# Values estimated by a neural network for real and hypothetical materials

[ML-r2SCAN+D3] melt-quenched amorphous Ge₄₀Si₅Sb₂₅Te₃₀ (remark: a learned potential made the glass): estimated electronic gap not counting tail states = 1.0 eV
[ML-r2SCAN+D3] melt-quenched amorphous Ta₁₇As₂₆Te₄₃Se₁₄ (remark: a learned potential made the glass): estimated electronic gap not counting tail states = 1.2 eV
[ML-r2SCAN] melt-quenched amorphous (Ta₂O₅)₀.₂₈₆(SiO₂)₀.₃₅₄(MgO)₀.₂₈₆(Sc₂O₃)₀.₀₇₅ (remark: a learned potential made the glass): estimated bandgap energy with band tails included = 3.9 eV
[ML-HSE06] melt-quenched amorphous Si₀.₅₁Sr₀.₄₉O₁.₂₁₄N₀.₁₉₈ (remark: a learned potential made the glass): estimated bandgap energy with band tails included = 4.3 eV
[ML-HSE06] melt-quenched amorphous (SiO₂)₀.₆₆₃(MgO)₀.₂₈₄(Y₂O₃)₀.₀₃₂(Al₂O₃)₀.₀₂₁ (remark: a learned potential made the glass): estimated bandgap energy with band tails included = 5.6 eV
[ML-r2SCAN+D3] melt-quenched amorphous Si₆Sb₃₂S₆₂ (remark: a learned potential made the glass): estimated electronic gap not counting tail states = 2.0 eV
[ML-r2SCAN] melt-quenched amorphous Si₀.₈₆Mg₀.₁₄O₁.₁₇₅N₀.₄₅₇ (remark: a learned potential made the glass): estimated bandgap energy with band tails included = 3.7 eV
[ML-HSE06] melt-quenched amorphous Ga₃As₁₅Se₇₅S₇ (remark: a learned potential made the glass): estimated electronic gap not counting tail states = 2.1 eV
[ML-r2SCAN] melt-quenched amorphous (SiO₂)₀.₉₁₉(Sc₂O₃)₀.₀₈₁ (remark: a learned potential made the glass): estimated bandgap energy with band tails included = 4.6 eV
[ML-HSE06] melt-quenched amorphous Ge₁₂Si₁₈As₁₁Se₅₉ (remark: a learned potential made the glass): estimated electronic gap not counting tail states = 2.4 eV
[ML-r2SCAN] melt-quenched amorphous (Y₂O₃)₀.₄₀₈(GeO₂)₀.₅₉₂ (remark: a learned potential made the glass): estimated bandgap energy with band tails included = 4.0 eV
[ML-r2SCAN+D3] melt-quenched amorphous Ga₁₆Si₂₁As₉Te₃₇S₁₇ (remark: a learned potential made the glass): estimated electronic gap not counting tail states = 1.5 eV
[ML-r2SCAN] amorphous Si79Ti14Y7 oxide (remark: a learned potential made the glass): estimated bandgap energy with band tails included = 3.6 eV
[ML-r2SCAN] amorphous Y42Si38Sc20 oxynitride with 24% N (remark: a learned potential made the glass): estimated bandgap energy with band tails included = 3.4 eV
[ML-r2SCAN] melt-quenched amorphous (Ta₂O₅)₀.₃₃₃(SiO₂)₀.₅₈₇(MgO)₀.₀₈ (remark: a learned potential made the glass): estimated bandgap energy with band tails included = 3.8 eV
[ML-HSE06] melt-quenched amorphous (MgO)₀.₆₅₂(Al₂O₃)₀.₁₂₄(GeO₂)₀.₁₁₂(TiO₂)₀.₁₁₂ (remark: a learned potential made the glass): estimated bandgap energy with band tails included = 4.7 eV